ML-r2SCAN meta-GGA predicts that Zr<sub>2</sub>Ir<sub>3</sub>Sn (P6<sub>3</sub>/mmc, no. 194) has a reflectance at 550 nm of 53.4 %.

ML-r2SCAN meta-GGA gives U<sub>6</sub>Ag<sub>5</sub>Bi<sub>5</sub>S<sub>4</sub>O<sub>40</sub> (P-1, no. 2) (T = 300 K) a 90% thermal conductivity accumulation frequency of 271 1/cm.

ML-r2SCAN meta-GGA predicts that Ca<sub>6</sub>Ga<sub>7</sub>GeN<sub>2</sub> (F-43m, no. 216) has an imaginary part of the interband dielectric function at 0.75 eV of 21.7.

ML-r2SCAN meta-GGA predicts that Ca<sub>3</sub>Au<sub>4</sub>In<sub>4</sub> (Immm, no. 71) has a CIELAB lightness of 80.4.

ML-r2SCAN meta-GGA predicts that CaCu3S3 (Pmn21) has a ferromagnetic stabilization energy relative to the lowest competing magnetic order of 0 meV per magnetic atom.

ML-r2SCAN meta-GGA predicts that GdVAl<sub>2</sub> (Cmcm, no. 63) has a calculated density of 5.45 g cm⁻³.

ML-r2SCAN meta-GGA gives TiNiZn<sub>2</sub> (C2/m, no. 12) a dielectric loss factor ε″ at 633 nm wavelength of 20.3.

ML-HSE06 hybrid DFT gives CsLiPuSe3 (P21/m) an estimated minimum direct band gap with spin-orbit coupling of 1.08 eV.

ML-r2SCAN meta-GGA predicts that Sr2SnIrO6 (P21/c) has a zero-point vibrational energy of 56.9 meV/atom.

ML-r2SCAN meta-GGA predicts that ZnGaFe (P6<sub>3</sub>/mmc, no. 194) has a single-crystal elastic constant C33 of 185 GPa.

ML-r2SCAN meta-GGA gives Ce<sub>3</sub>Pd<sub>7</sub>Ga<sub>4</sub> (C2/m, no. 12) a spectral width of the hyperbolic regime of 0.000 eV.

ML-r2SCAN+U predicts that CsZnCoF6 (Imma) has a mean atomic volume of 15.3 Å³/atom.